A fitted model's guesses.

compound, space group, system, theory, IP [eV]
monoclinic CoAl7Ca2Te14(21-1) surface, No. 14, from the bulk band edges, ML-DFT-HSE06, 5.74